Machine-learning estimates, not calculations

film of Fm-3m TiN(100) on F-43m VFeSb(110) | ML-predicted r²SCAN+rVV10 (remark: this method failed a lab check: work of separation) | work of separation W_sep 1.79 J/m2